Estimates, from a fitted model

For each compound: ML-estimated bulk modulus K [GPa]; ML-estimated thermal conductivity [W/mK]; ML-estimated melting temperature [kelvin]
SrN$_{0.15}$O$_{0.85}$ | 90, 2.51, 2135
calcium iron hydride (Ca$_2$FeH$_6$) | 62, 4.17, 1354
magnesium iron oxide (Mg$_{1.55}$Fe$_{1.45}$O$_4$) | 170, 9.8, 1820
FFeLiO$_4$Se | 56, 2.81, 998
Ba3SP0.95As0.05O8.5 | 65, 1.52, 1627
AgBi(SiO3)2 | 75, 1.29, 1175
B$_{0.67}$C$_{0.1}$H$_{0.9}$ | 12, 3.90, 437
B$_2$Cr$_3$O | 250, 15.3, 2084
ZnSi$_{0.95}$Ge$_{0.05}$O$_3$ | 130, 3.73, 1434
Be2Si | 100, 41.9, 1617
Ta-Ga compound TaGa | 190, 17.8, 1844
cadmium lead fluoride (Cd$_{0.51}$Pb$_{0.49}$F$_2$) | 74, 1.19, 1080
Ba$_2$CaCu$_2$(BiO$_4$)$_2$ | 65, 1.59, 1438
Ge$_{1.2}$Sn$_{0.8}$Hg$_6$O$_7$ | 61, 1.04, 934
Pb-Ba-Co-Ga compound Pb$_{5.5}$Ba$_{1.5}$Co$_6$Ga$_{18}$ | 78, 8.9, 892
Fe$_{71}$Si$_{27.55}$Ge$_{1.45}$ (No. 221) | 180, 13.5, 1603